# Properties predicted by machine learning for real and hypothetical materials

Task: estimate the ML-DFT (r2SCAN) result for melt-quenched amorphous BAlSiOx (B:Al:Si = 44:30:26) (remark: a learned potential made the glass).
Answer: static dielectric constant 4.52

Task: estimate the ML-r²SCAN+rVV10 result for Mg3BeO4 (space group Pmn21).
Answer: formation energy -2.94 eV per atom

Q: What does ML-DFT (r2SCAN) give for a neutral Sb-site vacancy in Fe1 Sb1 V1 (space group I4/mmm) (at the Sb-rich extreme)?
A: The formation energy is 2.73 eV.

Q: What does ML-DFT-PBEsol give for B3 Ti7 (space group P21/m)?
A: The bulk modulus is 157 GPa.

Task: estimate the ML-DFT (r2SCAN) result for Mn2O5 (space group Pbam).
Answer: shear modulus 70 GPa

Task: estimate the ML-DFT (r2SCAN) result for a (001)-oriented Ag1 Cd3 Sc4 surface (space group P4/mmm).
Answer: surface energy 1.32 J/m²

Task: estimate the ML model of a dielectric-dependent hybrid + SOC result for an YGaO3/Y0.5Bi0.5Sc0.25Lu0.75O3 heterostructure, (001) orientation, at the in-plane lattice constant of BaSn0.5Ge0.5O3 (remark: this method failed a lab check).
Answer: electron barrier from the first layer into the second -0.21 eV

Q: What does ML-r²SCAN with HSE06 band edges give for F on Se's site in GeIrSe (space group P21) (in the growth that favours it most) (remark: further charges may be stable)?
A: The formation energy with Fermi level in mid gap is 1.64 eV.

Task: estimate the ML-r²SCAN+rVV10 result for Ca4 Ga4 Lu3 O16 Y1 (space group P1).
Answer: mean lattice thermal conductivity with one isotope of each element at 300 K by the Boltzmann equation in r2SCAN 3.3 W/(m K)

Task: estimate the ML-DFT (r2SCAN) result for Sr2P2O7 (space group C2/m).
Answer: electronic permittivity 2.54

Task: estimate the ML-r²SCAN+rVV10 result for the titanium nitride (001)/V-terminated A15-type trivanadium silicide (111) interface (remark: this method failed a lab check).
Answer: work of separation 2.79 J/m²

Task: estimate the ML-G0W0 with spin-orbit coupling result for Al3 La1 Te6 (space group P-62m).
Answer: predicted band gap 2.16 eV